Learned estimates of DFT results for materials that may not exist:

With ML-r2SCAN, we obtain for intermetallic Sr₄AuZn₃ [P4/mmm] a shear sound velocity of 1.9 km/s. With ML-r2SCAN+rVV10, we obtain for AuSi₃Se₄ [Amm2] a shear sound velocity of 1.7 km/s. Calculations on SrIr3C2 [P6/mmm] with ML-r2SCAN yield a shear sound velocity of 2.7 km/s. With ML-r2SCAN, we obtain for Nb5Li13 [Cmmm] a shear sound velocity of 2.8 km/s. With ML-r2SCAN, we obtain for V4Sb3O12 [I41/amd] a shear sound velocity of 3.5 km/s. With ML-r2SCAN, we obtain for SrNi2Ir3 [Cmcm] a shear sound velocity of 2.3 km/s. With ML-r2SCAN+rVV10, we obtain for C₅H₁₁NO₅S [P-1] a shear sound velocity of 2.2 km/s. Calculations on intermetallic AlIr₃PtRh₃ [C2] with ML-r2SCAN yield a shear sound velocity of 3.0 km/s. With ML-r2SCAN, we obtain for C₆H₄N₂O₄ [P2₁/c] a shear sound velocity of 1.9 km/s. Calculations on Hf₆Ga₃O₂N [C2/m] with ML-r2SCAN yield a shear sound velocity of 2.8 km/s. Calculations on intermetallic MgMnAu₂ [Fm-3m] with ML-r2SCAN yield a shear sound velocity of 1.7 km/s. Calculations on intermetallic FePt₆Cu [Fm-3m] with ML-r2SCAN yield a shear sound velocity of 2.2 km/s.